Surrogate-model predictions

According to ML-estimated r²SCAN+rVV10, Pna21 MgGeN2(010) on P-3m1 Cs2PtC2(10-10) has an ideal work of separation of 0.5 J m-2.
According to ML-estimated r²SCAN+rVV10, Hf2Ge(112) [I4/mcm] on YAg(110) [Pm-3m] has an ideal work of separation of 2.8 J m-2.
At the ML-estimated r²SCAN+rVV10 level, Cu3NbSe4(100) [P-43m] on LaSF(101) [P4/nmm] shows an ideal work of separation of 0.9 J m-2.
At the ML-estimated r²SCAN+rVV10 level, Ir4Si5(001) [P2_1/m] on CdAs2(100) [I4_122] (remark: this method failed a lab check: work of separation) shows an ideal work of separation of 1.6 J m-2.